According to ML-r2SCAN+rVV10, amorphous Ge₀.₇₀₅Si₀.₁₂₅N₀.₁₇:H (12 at.% H, mass density 2.345 g cm⁻³) (remark: a learned potential made the glass) has a formation energy E_f of 0.1 eV per atom.
According to ML-r2SCAN+rVV10, amorphous germanium-antimony-tellurium-selenium (23 at.% Ge, 7 at.% Sb, 40 at.% Te and 30 at.% Se) (remark: a learned potential made the glass) has a formation energy E_f of -0.1 eV per atom.
According to ML-r2SCAN+rVV10, amorphous Zn63Si23W14 oxide (remark: a learned potential made the glass) has a formation energy E_f of -2.1 eV per atom.
According to ML-r2SCAN+rVV10, amorphous Al₁₉.₈Si₁₉O₄₈.₄N₁₂.₉ (remark: a learned potential made the glass) has a formation energy E_f of -2.6 eV per atom.
According to ML-r2SCAN+rVV10, amorphous Zr₁₄.₆Ti₁₁.₁La₉.₁O₆₅.₂ (remark: a learned potential made the glass) has a formation energy E_f of -3.6 eV per atom.
At the ML-r2SCAN+rVV10 level, amorphous nickel-antimony-oxygen-hydrogen (27 at.% Ni, 17 at.% Sb, 15 at.% O and 41 at.% H, mass density 2.254 g cm⁻³) (remark: a learned potential made the glass) shows a formation energy E_f of -0.3 eV per atom.
According to ML-DFT-r2SCAN, amorphous Fe52B26W9Co13 (remark: a learned potential made the glass) has a formation energy E_f of 0.0 eV per atom.
At the ML-r2SCAN+rVV10 level, amorphous zinc-selenium (12 at.% Zn and 88 at.% Se) (remark: a learned potential made the glass) shows a formation energy E_f of -0.1 eV per atom.